Predictions of a model fitted to DFT for possibly hypothetical materials (not calculations)

* (41-50)-oriented Mg15In7Ag7Se29 surface (P63/m): ML-r²SCAN surface energy per unit area 0.47 J/m²
* (122)-oriented GaSi3Ni8Ir4 surface (P42/m): ML-r²SCAN surface energy per unit area 2.11 J/m²